Surrogate-model predictions

[ML-DFT-HSE06] α-Al2O3 (R-3c), (La_Al + Sn_Al) complex: E_bind for La_Al^{0} + Sn_Al^{+1} → (La_Al-Sn_Al)^{+1} (> 0 is attractive) = 0.23 eV